Estimates from a network trained on simulations for real and hypothetical materials (not first-principles results):

With ML-DFT-r2SCAN, we obtain for the (111) surface of Mg2ZnP2 in Ibca an ionisation energy of 4.3 eV.
With ML-DFT-r2SCAN, we obtain for a (100)-oriented orthorhombic B2Ba2LuO8Y surface in Pnma an ionisation energy of 5.2 eV.